{"formula": "interface between Al3Au and a-ZrO2", "xc": "ML-r2SCAN", "remark": "a learned potential made the glass; this method failed a lab check", "effective work function [eV]": 3.62}
{"formula": "interface between La3Ir and a-Al2O3, with 7 O/nm² at the interface", "xc": "ML-r2SCAN", "remark": "a learned potential made the glass; this method failed a lab check", "effective work function [eV]": 3.18}
{"formula": "crystalline PdZn on amorphous ZrO2", "xc": "ML-r2SCAN", "remark": "a learned potential made the glass; this method failed a lab check", "effective work function [eV]": 4.31}
{"formula": "PbPt on amorphous HfSiO4 with 4.5 O/nm² between them", "xc": "ML-r2SCAN", "remark": "a learned potential made the glass; this method failed a lab check", "effective work function [eV]": 5.22}
{"formula": "interface between W3Sr and a-HfO2", "xc": "ML-r2SCAN", "remark": "a learned potential made the glass; this method failed a lab check", "effective work function [eV]": 3.26}
{"formula": "interface between Ag3Ir and a-Al2O3", "xc": "ML-r2SCAN", "remark": "a learned potential made the glass; this method failed a lab check", "effective work function [eV]": 4.21}
{"formula": "Au3Al on amorphous SiO2", "xc": "ML-r2SCAN", "remark": "a learned potential made the glass; this method failed a lab check", "effective work function [eV]": 4.40}
{"formula": "interface between crystalline CuRh and a-HfO2", "xc": "ML-r2SCAN", "remark": "a learned potential made the glass; this method failed a lab check", "effective work function [eV]": 4.80}
{"formula": "interface between IrTc and a-HfSiO4", "xc": "ML-r2SCAN", "remark": "a learned potential made the glass; this method failed a lab check", "effective work function [eV]": 4.69}
{"formula": "interface between AlBa and a-ZrO2", "xc": "ML-r2SCAN", "remark": "a learned potential made the glass; this method failed a lab check", "effective work function [eV]": 3.56}
{"formula": "interface between crystalline Zr3HfC4 and a-Al2O3", "xc": "ML-r2SCAN", "remark": "a learned potential made the glass; this method failed a lab check", "effective work function [eV]": 4.50}
{"formula": "interface between Cr3Zr and a-HfO2, with 4.5 O/nm² at the interface", "xc": "ML-r2SCAN", "remark": "a learned potential made the glass; this method failed a lab check", "effective work function [eV]": 3.83}
{"formula": "interface between MnTi and a-SiO2", "xc": "ML-r2SCAN", "remark": "a learned potential made the glass; this method failed a lab check", "effective work function [eV]": 3.71}
{"formula": "Ag3Y on amorphous Al2O3", "xc": "ML-r2SCAN", "remark": "a learned potential made the glass; this method failed a lab check", "effective work function [eV]": 3.65}
{"formula": "interface between Co3Sb and a-HfSiO4", "xc": "ML-r2SCAN", "remark": "a learned potential made the glass; this method failed a lab check", "effective work function [eV]": 4.66}
{"formula": "interface between largely disordered HfPt and a-HfSiO4, with 7 O/nm² at the interface", "xc": "ML-r2SCAN", "remark": "a learned potential made the glass; this method failed a lab check", "effective work function [eV]": 4.27}
{"formula": "interface between AuCd and a-HfSiO4", "xc": "ML-r2SCAN", "remark": "a learned potential made the glass; this method failed a lab check", "effective work function [eV]": 4.25}
{"formula": "largely disordered Ba3Al on amorphous Al2O3 with 4.5 O/nm² between them", "xc": "ML-r2SCAN", "remark": "a learned potential made the glass; this method failed a lab check", "effective work function [eV]": 2.99}
{"formula": "interface between crystalline Hf3WC4 and a-SiO2", "xc": "ML-r2SCAN", "remark": "a learned potential made the glass; this method failed a lab check", "effective work function [eV]": 3.84}
{"formula": "interface between Mo3Ti and a-Al2O3, with 4.5 O/nm² at the interface", "xc": "ML-r2SCAN", "remark": "a learned potential made the glass; this method failed a lab check", "effective work function [eV]": 4.29}
{"formula": "interface between Zr3Sc and a-HfO2", "xc": "ML-r2SCAN", "remark": "a learned potential made the glass; this method failed a lab check", "effective work function [eV]": 3.44}
{"formula": "NiSi3 on amorphous Al2O3", "xc": "ML-r2SCAN", "remark": "a learned potential made the glass; this method failed a lab check", "effective work function [eV]": 4.06}
{"formula": "interface between largely disordered Tl3Ti and a-HfO2, with 2 O/nm² at the interface", "xc": "ML-r2SCAN", "remark": "a learned potential made the glass; this method failed a lab check", "effective work function [eV]": 3.91}
{"formula": "interface between InZn and a-Al2O3", "xc": "ML-r2SCAN", "remark": "a learned potential made the glass; this method failed a lab check", "effective work function [eV]": 3.86}
{"formula": "interface between Ta3Tc and a-HfO2, with 2 O/nm² at the interface", "xc": "ML-r2SCAN", "remark": "a learned potential made the glass; this method failed a lab check", "effective work function [eV]": 3.88}
{"formula": "interface between crystalline Zr3NbN4 and a-HfSiO4", "xc": "ML-r2SCAN", "remark": "a learned potential made the glass; this method failed a lab check", "effective work function [eV]": 3.71}
{"formula": "interface between Mg3Zr and a-SiO2", "xc": "ML-r2SCAN", "remark": "a learned potential made the glass; this method failed a lab check", "effective work function [eV]": 3.33}
{"formula": "crystalline PdRe on amorphous Al2O3", "xc": "ML-r2SCAN", "remark": "a learned potential made the glass; this method failed a lab check", "effective work function [eV]": 4.81}
{"formula": "interface between Sb3Si and a-ZrO2", "xc": "ML-r2SCAN", "remark": "a learned potential made the glass; this method failed a lab check", "effective work function [eV]": 4.41}
{"formula": "IrAl on amorphous SiO2", "xc": "ML-r2SCAN", "remark": "a learned potential made the glass; this method failed a lab check", "effective work function [eV]": 4.16}
{"formula": "interface between V3Pd and a-HfO2, with 2 O/nm² at the interface", "xc": "ML-r2SCAN", "remark": "a learned potential made the glass; this method failed a lab check", "effective work function [eV]": 4.00}
{"formula": "interface between crystalline AgNi and a-HfO2", "xc": "ML-r2SCAN", "remark": "a learned potential made the glass; this method failed a lab check", "effective work function [eV]": 4.41}